Surrogate-model predictions for real and hypothetical materials

With ML-r²SCAN+rVV10 shifted to the HSE06 gap, we obtain for cesium sodium actinium antimonide (CsNa$_2$AcSb$_2$) (P$\bar{3}$m1, No. 164) a static refractive index n(0) of 2.9.
With ML-r²SCAN shifted to the HSE06 gap, we obtain for sodium lithium strontium chloride (Na$_3$Li$_3$SrCl$_8$) (R$\bar{3}$m, No. 166) a static refractive index n(0) of 1.6.
With ML-r²SCAN+rVV10 shifted to the HSE06 gap, we obtain for CrN2H2 (Cc) a static refractive index n(0) of 2.6.
Calculations on bismuth titanium yttrium oxide (BiTiYO$_6$) (C2/c, No. 15) with ML-r²SCAN+U shifted to the HSE06 gap yield a static refractive index n(0) of 2.2.